{"formula": "HfSbSr₂(110)", "sg": "I-4", "xc": "ML-RPBE", "E_ads(C) from RPBE [eV]": 2.03}
{"formula": "RuSn4Te2", "sg": "P-3m1", "case": "(10-12) surface", "xc": "an ML model of the study of adsorption in HSE06+D4 (starting from r2SCAN's structures)", "ΔE_ads of S (HSE06-D4) [eV]": -0.65}
{"formula": "AuInZr₂(021)", "sg": "Cmmm", "xc": "ML-RPBE", "E_ads(H) from RPBE [eV]": -0.60}
{"formula": "PtRh₅Se₁₄Zr₄(101)", "sg": "F222", "xc": "ML-RPBE", "OH adsorption energy (RPBE) [eV]": -0.37}